According to ML-HSE06, CrAg3O6 in Cmc2_1 has an estimated band gap of 0.52 eV.

At the ML-HSE06 level, Zn3CaNaKP2O10 in P1 shows an estimated band gap of 5.13 eV.

At the ML-HSE06 level, AuEu2SbO7 in Imma shows an estimated band gap of 2.16 eV.

At the ML-HSE06 level, Cr3Rb3ICl2O18 in P2_1/c shows an estimated band gap of 3.80 eV.

At the ML-HSE06 level, TaCa2S4 in Pnn2 shows an estimated band gap of 0.76 eV.

At the ML-HSE06 level, C20H34N2NiO10 in P-1 shows an estimated band gap of 4.29 eV.

At the ML-HSE06 level, Pb2SnY6S3 in I4_1/amd shows an estimated band gap of 0.00 eV.

At the ML-HSE06 level, SrZrAl2TeO8 in Pbcn shows an estimated band gap of 4.80 eV.

According to ML-HSE06, MnZn2Ca2F10 in C2 has an estimated band gap of 5.06 eV.

According to ML-HSE06, PtLaSr in Pnma has an estimated band gap of 0.00 eV.

According to ML-HSE06, Ti2S3O12 in C2/c has an estimated band gap of 2.82 eV.

At the ML-HSE06 level, NH4AgMoS4 in I-4 shows an estimated band gap of 2.10 eV.